# Neural-network predictions

With ML-r2SCAN, we obtain for amorphous 74ZnO-17GeO2-9SnO2 (mol%) (remark: a learned potential made the glass) a total dielectric constant (electronic + ionic) of 12.3.
Calculations on amorphous 27.4Al2O3-54.8HfO2-17.8SiO2 (mol%) with ML-r2SCAN (remark: a learned potential made the glass) yield a total dielectric constant (electronic + ionic) of 12.0.